Learned estimates of DFT results for real and hypothetical materials (not simulated directly)

Ti2PdPtCu2In2 (space group P-4m2) by ML-DFT-r2SCAN → real part of the dielectric constant at a wavelength of 633 nm 1.8
BaRuSi (space group P4/nmm, no. 129) by ML-r²SCAN+rVV10 → real part of the dielectric constant at a wavelength of 633 nm 4.0
In₄Pd₂Y₃ (space group C2/m, no. 12) by ML-DFT-r2SCAN → real part of the dielectric constant at a wavelength of 633 nm -3.3
ScHf2NiAg2Al3 (space group Amm2) by ML-DFT-r2SCAN → real part of the dielectric constant at a wavelength of 633 nm -0.2
Bi₂Hg₂In (space group P6₃/mmc, no. 194) by ML-r²SCAN+rVV10 → real part of the dielectric constant at a wavelength of 633 nm -20.1
TaZr₂ (space group Fd3̄m, no. 227) by ML-DFT-r2SCAN → real part of the dielectric constant at a wavelength of 633 nm -2.0
AlIrPd₂Sn₂Sr (space group P2₁/m, no. 11) by ML-DFT-r2SCAN → real part of the dielectric constant at a wavelength of 633 nm -6.1
Ti9Mn2Al28In3Fe2 (space group Fddd) by ML-DFT-r2SCAN → real part of the dielectric constant at a wavelength of 633 nm 2.5
AlPdRhZr (space group F4̄3m, no. 216) by ML-DFT-r2SCAN → real part of the dielectric constant at a wavelength of 633 nm 4.5
ordered Ba₀.₅Ca₀.₅Ir₆Au₁₂ (space group Ama2, no. 40) by ML-DFT-r2SCAN → real part of the dielectric constant at a wavelength of 633 nm -6.1
Al₄CaCu₃₀Zn₃ (space group R3̄m, no. 166) by ML-DFT-r2SCAN → real part of the dielectric constant at a wavelength of 633 nm -14.3
FeInNiZn (space group F4̄3m, no. 216) by ML-DFT-r2SCAN → real part of the dielectric constant at a wavelength of 633 nm -4.3
InNiZr₆ (space group I4, no. 79) by ML-DFT-r2SCAN → real part of the dielectric constant at a wavelength of 633 nm -5.0
InVZn (space group Pmmm, no. 47) by ML-DFT-r2SCAN → real part of the dielectric constant at a wavelength of 633 nm 10.5
Al₃Ba (space group Pnma, no. 62) by ML-DFT-r2SCAN → real part of the dielectric constant at a wavelength of 633 nm 0.4
inverse perovskite InNSm₃ by ML-DFT-r2SCAN → real part of the dielectric constant at a wavelength of 633 nm 3.1
B₄Ti₂V₃ (space group C2/m, no. 12) by ML-DFT-r2SCAN → real part of the dielectric constant at a wavelength of 633 nm 4.8
CaLa2Ga6 (space group Pm-3m) by ML-DFT-r2SCAN → real part of the dielectric constant at a wavelength of 633 nm -10.6
B₃Ir₄Zn (space group Pmmm, no. 47) by ML-DFT-r2SCAN → real part of the dielectric constant at a wavelength of 633 nm 4.7
LuIn3 (space group Pm-3m) by ML-DFT-r2SCAN → real part of the dielectric constant at a wavelength of 633 nm -19.0
Al₉Co₄Ho₃Nb₆Ni₂Sc₃ (space group P4̄m2, no. 115) by ML-DFT-r2SCAN → real part of the dielectric constant at a wavelength of 633 nm 2.0
CaSc₆Zn (space group P4/mmm, no. 123) by ML-DFT-r2SCAN → real part of the dielectric constant at a wavelength of 633 nm -5.2
Ga₂RuSi₂Ta₂ (space group R3̄m, no. 166) by ML-DFT-r2SCAN → real part of the dielectric constant at a wavelength of 633 nm 8.9
Tb2ZrB6Mo3 (space group P-4) by ML-DFT-r2SCAN → real part of the dielectric constant at a wavelength of 633 nm 5.0
Ni₃Sr (space group Pmmm, no. 47) by ML-DFT-r2SCAN → real part of the dielectric constant at a wavelength of 633 nm -3.9
BaOs₄Sb₁₂ (space group Pmmn, no. 59) by ML-DFT-r2SCAN → real part of the dielectric constant at a wavelength of 633 nm 20.2
Ba3Ni3Sn2O2 (space group P-43n) by ML-r²SCAN+rVV10 → real part of the dielectric constant at a wavelength of 633 nm 2.5
AgB₃Hf₂ (space group R3̄m, no. 166) by ML-DFT-r2SCAN → real part of the dielectric constant at a wavelength of 633 nm -1.2
AsIr₂Mg₁₀WZr₄ (space group P4bm, no. 100) by ML-DFT-r2SCAN → real part of the dielectric constant at a wavelength of 633 nm 0.0
Sr2Pt3Sb (space group Fmmm) by ML-DFT-r2SCAN → real part of the dielectric constant at a wavelength of 633 nm -0.3
Al₂CuHfNi₄ (space group P4/mmm, no. 123) by ML-DFT-r2SCAN → real part of the dielectric constant at a wavelength of 633 nm 0.2
In₂PtSc₅ (space group I4/mmm, no. 139) by ML-DFT-r2SCAN → real part of the dielectric constant at a wavelength of 633 nm -2.1